ML-r2SCAN gives cubic Ni<sub>4</sub>Y<sub>3</sub>Si<sub>4</sub> (space group #217) an absorption cross section per unit volume of a small sphere in water from 400 to 700 nm of 18 μm²/μm³.
ML-r2SCAN gives orthorhombic Ru<sub>2</sub>Mn<sub>3</sub>Ti<sub>3</sub>Ba<sub>4</sub> (space group #65) an absorption cross section per unit volume of a small sphere in water from 400 to 700 nm of 17 μm²/μm³.
ML-r2SCAN predicts that rhombohedral Ni<sub>3</sub>Zr (space group #166) has an absorption cross section per unit volume of a small sphere in water from 400 to 700 nm of 10 μm²/μm³.
ML-r2SCAN gives hexagonal Ru<sub>19</sub>Ce<sub>5</sub>P<sub>12</sub> (space group #189) an absorption cross section per unit volume of a small sphere in water from 400 to 700 nm of 11 μm²/μm³.
ML-r2SCAN gives LuNi4Au (space group F-43m) an absorption cross section per unit volume of a small sphere in water from 400 to 700 nm of 19 μm²/μm³.
ML-r2SCAN predicts that tetragonal ZnIrSi (space group #129) has an absorption cross section per unit volume of a small sphere in water from 400 to 700 nm of 11 μm²/μm³.
ML-r2SCAN gives monoclinic Au<sub>3</sub>Pd<sub>2</sub>Mg<sub>2</sub> (space group #12) an absorption cross section per unit volume of a small sphere in water from 400 to 700 nm of 24 μm²/μm³.
ML-r2SCAN gives cubic Ga<sub>3</sub>FeCo<sub>2</sub>Sb<sub>2</sub>Pd<sub>12</sub> (space group #225) an absorption cross section per unit volume of a small sphere in water from 400 to 700 nm of 17 μm²/μm³.
ML-r²SCAN+rVV10 gives Ca4PuSnP2 (space group Amm2) an absorption cross section per unit volume of a small sphere in water from 400 to 700 nm of 14 μm²/μm³.
ML-r2SCAN predicts that PtRhSc₂ (space group Cmme) has an absorption cross section per unit volume of a small sphere in water from 400 to 700 nm of 26 μm²/μm³.
ML-r2SCAN predicts that tetragonal Rh<sub>6</sub>BiCu<sub>6</sub>Fe<sub>3</sub> (space group #123) has an absorption cross section per unit volume of a small sphere in water from 400 to 700 nm of 12 μm²/μm³.
ML-r2SCAN predicts that tetragonal Sn<sub>2</sub>ZnCo<sub>5</sub>W<sub>2</sub> (space group #127) has an absorption cross section per unit volume of a small sphere in water from 400 to 700 nm of 10 μm²/μm³.
ML-r²SCAN+rVV10 predicts that Y2SnAs (space group R-3m) has an absorption cross section per unit volume of a small sphere in water from 400 to 700 nm of 17 μm²/μm³.
ML-r2SCAN predicts that orthorhombic Sn<sub>2</sub>Sc (space group #63) has an absorption cross section per unit volume of a small sphere in water from 400 to 700 nm of 13 μm²/μm³.
ML-r2SCAN predicts that orthorhombic La<sub>4</sub>Sc<sub>3</sub> (space group #71) has an absorption cross section per unit volume of a small sphere in water from 400 to 700 nm of 16 μm²/μm³.
ML-r2SCAN gives NiAg2Au8 (space group C2/m) an absorption cross section per unit volume of a small sphere in water from 400 to 700 nm of 26 μm²/μm³.
ML-r2SCAN predicts that tetragonal PdZrGeSi<sub>2</sub> (space group #139) has an absorption cross section per unit volume of a small sphere in water from 400 to 700 nm of 12 μm²/μm³.
ML-r2SCAN predicts that orthorhombic AuRh<sub>2</sub>Ge<sub>2</sub>Si (space group #69) has an absorption cross section per unit volume of a small sphere in water from 400 to 700 nm of 14 μm²/μm³.
ML-r2SCAN gives Tm2V5GeMo4 (space group P-3m1) an absorption cross section per unit volume of a small sphere in water from 400 to 700 nm of 11 μm²/μm³.
ML-r2SCAN predicts that hexagonal AlSc<sub>4</sub>C<sub>2</sub>Sb (space group #187) has an absorption cross section per unit volume of a small sphere in water from 400 to 700 nm of 21 μm²/μm³.
ML-r2SCAN predicts that Pt2ZrSi (space group P63/mmc) has an absorption cross section per unit volume of a small sphere in water from 400 to 700 nm of 8.4 μm²/μm³.
ML-r2SCAN predicts that monoclinic Ni<sub>6</sub>Co<sub>12</sub>Zn<sub>5</sub>P<sub>13</sub> (space group #12) has an absorption cross section per unit volume of a small sphere in water from 400 to 700 nm of 15 μm²/μm³.
ML-r2SCAN predicts that orthorhombic Zn<sub>2</sub>Au<sub>4</sub>MgBa (space group #42) has an absorption cross section per unit volume of a small sphere in water from 400 to 700 nm of 21 μm²/μm³.
ML-r2SCAN predicts that Cs3Be2Zn8Ni3 (space group Immm) has an absorption cross section per unit volume of a small sphere in water from 400 to 700 nm of 20 μm²/μm³.
ML-r²SCAN+rVV10 gives orthorhombic CaGaTe<sub>3</sub> (space group #36) an absorption cross section per unit volume of a small sphere in water from 400 to 700 nm of 9 μm²/μm³.
ML-r2SCAN predicts that orthorhombic InGaHf<sub>3</sub> (space group #63) has an absorption cross section per unit volume of a small sphere in water from 400 to 700 nm of 14 μm²/μm³.
ML-r2SCAN predicts that B₄CuIr₄ (space group P4₂/n) has an absorption cross section per unit volume of a small sphere in water from 400 to 700 nm of 11 μm²/μm³.
ML-r2SCAN predicts that tetragonal GaPt<sub>6</sub>Y (space group #123) has an absorption cross section per unit volume of a small sphere in water from 400 to 700 nm of 10 μm²/μm³.
ML-r2SCAN gives monoclinic GaCuZr (space group #8) an absorption cross section per unit volume of a small sphere in water from 400 to 700 nm of 16 μm²/μm³.
ML-r2SCAN predicts that ZrNbMn2 (space group P-3m1) has an absorption cross section per unit volume of a small sphere in water from 400 to 700 nm of 13 μm²/μm³.
ML-r2SCAN gives Zr3Nb6ZnGe2 (space group P-42m) an absorption cross section per unit volume of a small sphere in water from 400 to 700 nm of 13 μm²/μm³.
ML-r²SCAN+rVV10 predicts that orthorhombic Cu<sub>3</sub>SbTe<sub>4</sub> (space group #31) has an absorption cross section per unit volume of a small sphere in water from 400 to 700 nm of 13 μm²/μm³.